Machine-learning estimates for possibly hypothetical materials:

With ML-r2SCAN, we obtain for Cu2Mg2O7Si (space group Pnma, no. 62) a conduction-band polaron mass of 3.17 mₑ.